Estimated by a model fitted to DFT

formula & functional & remark & result \\
\hline
hexagonal YCu5(10-10) grown on orthorhombic LaRh(010) & ML-predicted r²SCAN+rVV10 & - & work of separation per unit area 1.99 J/m^2 \\
tetragonal Hf3Ge2(110) grown on rhombohedral PdCoO2(0001) & ML-predicted r²SCAN+rVV10 & - & work of separation per unit area 5.44 J/m^2 \\
monoclinic ScTaO4(110) grown on cubic GeTe(110) & ML-predicted r²SCAN+rVV10 & - & work of separation per unit area 0.43 J/m^2 \\
P213 CoSi(111) on R-3m Pt2Te3(0001) & ML-predicted r²SCAN+rVV10 & - & work of separation per unit area 1.66 J/m^2 \\
hexagonal Zn(0001) grown on hexagonal NiSb(0001) & ML-predicted r²SCAN+rVV10 & - & work of separation per unit area 2.59 J/m^2 \\
hexagonal Pt2Si3(0001) grown on trigonal CaZn2P2(10-11) & ML-predicted r²SCAN+rVV10 & this method failed a lab check: work of separation & work of separation per unit area 1.52 J/m^2 \\
Fm-3m Co2FeAl(111) on P63/mmc MoTe2(0001) & ML-predicted r²SCAN+rVV10 & this method failed a lab check: work of separation & work of separation per unit area 1.41 J/m^2 \\
β-WP2(021) grown on orthorhombic Ru2Si(100) & ML-predicted r²SCAN+rVV10 & - & work of separation per unit area 4.55 J/m^2 \\
hexagonal Co(0001) grown on tetragonal Nb5Si3(101) & ML-predicted r²SCAN+rVV10 & - & work of separation per unit area 3.98 J/m^2 \\
fcc Ac(110) grown on tetragonal Ir3Si(110) & ML-predicted r²SCAN+rVV10 & - & work of separation per unit area 4.06 J/m^2 \\
hexagonal ZrNi3(10-11) grown on monoclinic BiVO4(110) & ML-predicted r²SCAN+rVV10 & this method failed a lab check: work of separation & work of separation per unit area 3.3 J/m^2 \\
Ir(111)/CaMoO4(112) (scheelite structure) interface & ML-predicted r²SCAN+rVV10 & this method failed a lab check: a work of adhesion's change between two substrates & interface separation energy 0.88 J/m^2 \\
cubic PtSn2(111) grown on cubic ScAs(100) & ML-predicted r²SCAN+rVV10 & - & work of separation per unit area 0.9 J/m^2 \\
orthorhombic Hf3AlN(001) grown on cubic ZrN(100) & ML-predicted r²SCAN+rVV10 & - & work of separation per unit area 2.49 J/m^2 \\
hexagonal NiAs(10-11) grown on C15 HfMo2(100) & ML-predicted r²SCAN+rVV10 & - & work of separation per unit area 4.02 J/m^2 \\
Cmcm BaPd(010) on F-43m ScPtSb(100) & ML-predicted r²SCAN+rVV10 & this method failed a lab check: work of separation & work of separation per unit area 1.46 J/m^2 \\